Properties predicted by machine learning for possibly hypothetical materials (not simulated directly).

| compound | symmetry | theory | shear sound velocity [km/s] |
|---|---|---|---|
| LaCa2Pd2Pt7 | R-3m | ML-r²SCAN | 2.15 |
| Y3Pt4In7 | C2/m | ML-r²SCAN | 1.79 |
| Ca3Hf4Be6InCu2 | P1 | ML-r²SCAN | 2.63 |
| CaGa4 | I4/mmm | ML-r²SCAN | 2.24 |
| Sr3Y16SnPN14 | Pm-3m | ML-r2SCAN+rVV10 | 3.97 |
| ThRu2Si2 | Fddd | ML-r²SCAN | 2.69 |
| PbGd8O13 | P4/mbm | ML-r²SCAN | 2.45 |
| C10H6AgNO2 | C2/c | ML-r2SCAN+rVV10 | 1.80 |
| V3NbPdAuAl3 | P-6 | ML-r²SCAN | 2.96 |
| BaAg5BF12 | P21212 | ML-r²SCAN | 1.36 |
| LaAuZn4 | Cmcm | ML-r²SCAN | 1.69 |
| Sr4HfPd3O12 | P-1 | ML-r²SCAN | 3.25 |